Machine-learning estimates for real and hypothetical materials (not first-principles results)

ML-DFT-r2SCAN run on AgLi(AsF4)2 (P-3m1) finished: estimated band gap = 4.23 eV
ML-DFT-r2SCAN run on Ru4Sb3S5 (R3) finished: shear modulus = 87 GPa